{"compound": "amorphous In5Ge6Sb37Se52", "method": "ML-r2SCAN with HSE06's shift", "remark": "a learned potential made the glass; this method failed a lab check", "predicted Tauc optical gap [eV]": 0.95}
{"compound": "amorphous 85.1HfO2·8Bi2O3·6.9Al2O3", "method": "ML-r2SCAN with HSE06's shift", "remark": "a learned potential made the glass; this method failed a lab check", "predicted Tauc optical gap [eV]": 4.44}
{"compound": "amorphous 80Al2O3·11La2O3·9Na2O", "method": "ML-r2SCAN with HSE06's shift", "remark": "a learned potential made the glass; this method failed a lab check", "predicted Tauc optical gap [eV]": 6.14}
{"compound": "amorphous 41.8La2O3·38.3SiO2·19.9BaO", "method": "ML-r2SCAN with HSE06's shift", "remark": "a learned potential made the glass; this method failed a lab check", "predicted Tauc optical gap [eV]": 5.43}
{"compound": "amorphous W0.76Hf0.24O1.939N0.547", "method": "ML-r2SCAN with HSE06's shift", "remark": "a learned potential made the glass; this method failed a lab check", "predicted Tauc optical gap [eV]": 3.41}
{"compound": "amorphous Al43In8Te49", "method": "ML-r2SCAN with HSE06's shift", "remark": "a learned potential made the glass; this method failed a lab check", "predicted Tauc optical gap [eV]": 1.46}
{"compound": "amorphous 52.7Ta2O5·35.1HfO2·12.2SiO2", "method": "ML-r2SCAN with HSE06's shift", "remark": "a learned potential made the glass; this method failed a lab check", "predicted Tauc optical gap [eV]": 4.80}
{"compound": "amorphous 64.9HfO2·29.7Nb2O5·5.4B2O3", "method": "ML-r2SCAN with HSE06's shift", "remark": "a learned potential made the glass; this method failed a lab check", "predicted Tauc optical gap [eV]": 4.33}
{"compound": "amorphous 68.7PbO·22.7Na2O·8.6TiO2", "method": "ML-r2SCAN with HSE06's shift", "remark": "a learned potential made the glass; this method failed a lab check", "predicted Tauc optical gap [eV]": 2.69}
{"compound": "amorphous Al23In14Se5S58", "method": "ML-r2SCAN with HSE06's shift", "remark": "a learned potential made the glass; this method failed a lab check", "predicted Tauc optical gap [eV]": 2.68}
{"compound": "amorphous Ga19Ge21Te60", "method": "ML-r2SCAN with HSE06's shift", "remark": "a learned potential made the glass; this method failed a lab check", "predicted Tauc optical gap [eV]": 0.66}
{"compound": "amorphous Hf76Lu24 oxynitride with 50% N", "method": "ML-r2SCAN with HSE06's shift", "remark": "a learned potential made the glass; this method failed a lab check", "predicted Tauc optical gap [eV]": 3.23}
{"compound": "amorphous Al63La37 oxynitride with 37% N", "method": "ML-r2SCAN with HSE06's shift", "remark": "a learned potential made the glass; this method failed a lab check", "predicted Tauc optical gap [eV]": 3.89}
{"compound": "amorphous Ga0.48Ge0.33Y0.12La0.07O0.995N0.447", "method": "ML-r2SCAN with HSE06's shift", "remark": "a learned potential made the glass; this method failed a lab check", "predicted Tauc optical gap [eV]": 3.50}
{"compound": "amorphous 17.4Ta2O5·33.6TeO2·16.8Al2O3·32.2WO3", "method": "ML-r2SCAN with HSE06's shift", "remark": "a learned potential made the glass; this method failed a lab check", "predicted Tauc optical gap [eV]": 4.08}
{"compound": "amorphous B0.53In0.41Si0.06O0.733N0.531", "method": "ML-r2SCAN with HSE06's shift", "remark": "a learned potential made the glass; this method failed a lab check", "predicted Tauc optical gap [eV]": 3.14}